Estimates, from a fitted model

Table. ML-estimated ε_∞.
CeNbAgO5 | 5.2
TlCdCF7 | 2.3
Al0.06Ga0.94N | 5.0
SeF4 | 2.4
InAs0.74P0.26 | 11
Zn0.04Cd0.96Te (F-43m) | 7.2
Co2P2Se | 17
Pr0.97Ca0.03MnO3 | 5.6
CaSiSO6 (P2_1/c) | 2.7
K3NdSb2S8 | 4.8
Li2Y8O13 | 3.7
La2MnMgO6 | 4.9
SbP | 24
PtNCl | 7.4
BeSnN2 | 5.5
Na14Fe6Hg3Ge2O23 | 3.3